Surrogate-model predictions

crystal & theory & remark & result \\
\hline
Li (110) (Im-3m)/Al2O3 (01-12) (R-3c) stack & ML-predicted r2SCAN+rVV10 & this method failed a lab check: work of separation & work per unit area to separate the interface into two free surfaces 1.24 J/m² \\
Fd-3m ZnGa2O4(110) on P4/nmm CaHBr(001) & ML-predicted r2SCAN+rVV10 & - & work per unit area to separate the interface into two free surfaces 0.32 J/m² \\
Pnma Ni2Ge(001) on Cmc21 Mg2PN3(100) & ML-predicted r2SCAN+rVV10 & this method failed a lab check: work of separation & work per unit area to separate the interface into two free surfaces 1.74 J/m² \\
Pm-3m VTc(100) on R-3m KTbS2(0001) & ML-predicted r2SCAN+rVV10 & this method failed a lab check: work of separation & work per unit area to separate the interface into two free surfaces 0.43 J/m² \\
R-3m PtCoO2(11-20) on Im-3m V(110) & ML-predicted r2SCAN+rVV10 & - & work per unit area to separate the interface into two free surfaces 4.76 J/m² \\
Pnma LaGaO3(100) on Fm-3m Mg2Si(110) & ML-predicted r2SCAN+rVV10 & - & work per unit area to separate the interface into two free surfaces 1.64 J/m² \\
CrB4 (001) (Pnnm)/LaTe (100) (Fm-3m) stack & ML-predicted r2SCAN+rVV10 & - & work per unit area to separate the interface into two free surfaces 1.9 J/m² \\
Fd-3m LaRu2(100) on Pnma PtGe(001) & ML-predicted r2SCAN+rVV10 & - & work per unit area to separate the interface into two free surfaces 2.99 J/m² \\
Cu2SnTe3 (010) (Imm2)/Ca2PI (0001) (R-3m) stack & ML-predicted r2SCAN+rVV10 & this method failed a lab check: work of separation & work per unit area to separate the interface into two free surfaces 0.17 J/m² \\
Ni2Si (001) (Pnma)/TlAlF4 (001) (P4/mmm) stack & ML-predicted r2SCAN+rVV10 & this method failed a lab check: work of separation & work per unit area to separate the interface into two free surfaces 0.6 J/m² \\
SrNbO3 (100) (Pnma)/Mg2Si (110) (Fm-3m) stack & ML-predicted r2SCAN+rVV10 & this method failed a lab check: work of separation & work per unit area to separate the interface into two free surfaces 1.43 J/m² \\
Pd3Te2 (110) (Cmcm)/NaErS2 (0001) (R-3m) stack & ML-predicted r2SCAN+rVV10 & this method failed a lab check: work of separation & work per unit area to separate the interface into two free surfaces 0.69 J/m² \\
Ni3C (01-12) (R-3c)/PtCoO2 (01-12) (R-3m) stack & ML-predicted r2SCAN+rVV10 & - & work per unit area to separate the interface into two free surfaces 2.74 J/m² \\
Nb3S4 (10-10) (P6_3/m)/Ru (0001) (P6_3/mmc) stack & ML-predicted r2SCAN+rVV10 & - & work per unit area to separate the interface into two free surfaces 2.42 J/m² \\
P2/c MgWO4(010) on I4/mmm Sr2ZnN2(110) & ML-predicted r2SCAN+rVV10 & - & work per unit area to separate the interface into two free surfaces 0.88 J/m² \\
FeNi3 (111) (Pm-3m)/Mo5Ge3 (110) (I4/mcm) stack & ML-predicted r2SCAN+rVV10 & - & work per unit area to separate the interface into two free surfaces 3.93 J/m² \\
MgBe2N2 (0001) (P-3m1)/Ga4GeO8 (20-1) (C2/m) stack & ML-predicted r2SCAN+rVV10 & - & work per unit area to separate the interface into two free surfaces 0.92 J/m² \\
V8N (100) (P4_2/mnm)/LaGa2 (10-12) (P6/mmm) stack & ML-predicted r2SCAN+rVV10 & - & work per unit area to separate the interface into two free surfaces 3.3 J/m² \\
AlTi4N3 (0001) (P6_3/mmc)/NiB (110) (Cmcm) stack & ML-predicted r2SCAN+rVV10 & - & work per unit area to separate the interface into two free surfaces 4.94 J/m² \\
Im-3m V(100) on Pnma Pt2Ge3(100) & ML-predicted r2SCAN+rVV10 & - & work per unit area to separate the interface into two free surfaces 4.08 J/m² \\
Au (100) (Fm-3m)/CuGaO2 (11-20) (R-3m) stack & ML-predicted r2SCAN+rVV10 & this method failed a lab check: work of separation & work per unit area to separate the interface into two free surfaces 1.28 J/m² \\
TaC (100) (Fm-3m)/Ag2SiS3 (001) (P2_1/c) stack & ML-predicted r2SCAN+rVV10 & this method failed a lab check: work of separation & work per unit area to separate the interface into two free surfaces 0.75 J/m² \\
HfO2 (001) (baddeleyite type)/Na (110) interface & ML-predicted r2SCAN+rVV10 & this method failed a lab check: a work of adhesion's change between two substrates & reversible work per unit area to separate the interface into two free surfaces 0.92 J/m² \\
Nb3Si2 (111) (P4/mbm)/TbMg (100) (Pm-3m) stack & ML-predicted r2SCAN+rVV10 & - & work per unit area to separate the interface into two free surfaces 2.92 J/m² \\
Pm-3m HfRu(110) on Pmn21 Ag3PS4(100) & ML-predicted r2SCAN+rVV10 & this method failed a lab check: work of separation & work per unit area to separate the interface into two free surfaces 2.24 J/m² \\
ThO2 (110) (Fm-3m)/SiSe2 (010) (Ibam) stack & ML-predicted r2SCAN+rVV10 & - & work per unit area to separate the interface into two free surfaces 0.43 J/m² \\
LaMg (100) (Pm-3m)/Ta2Ni (211) (I4/mcm) stack & ML-predicted r2SCAN+rVV10 & - & work per unit area to separate the interface into two free surfaces 2.68 J/m² \\
R-3 Y6WO12(10-11) on P3121 AlPO4(0001) & ML-predicted r2SCAN+rVV10 & - & work per unit area to separate the interface into two free surfaces 2.49 J/m² \\
CoAl (111) (Pm-3m)/Bi4O7 (010) (P-1) stack & ML-predicted r2SCAN+rVV10 & this method failed a lab check: work of separation & work per unit area to separate the interface into two free surfaces 2.45 J/m² \\
P63/mmc Hf(10-10) on Fm-3m Cu(110) & ML-predicted r2SCAN+rVV10 & - & work per unit area to separate the interface into two free surfaces 3.61 J/m² \\
I41/a CaZnF4(001) on Pbcn CaNb2O6(010) & ML-predicted r2SCAN+rVV10 & - & work per unit area to separate the interface into two free surfaces 1.27 J/m² \\
Ta2GaC (0001) (P6_3/mmc)/HfN (100) (Fm-3m) stack & ML-predicted r2SCAN+rVV10 & - & work per unit area to separate the interface into two free surfaces 3.05 J/m² \\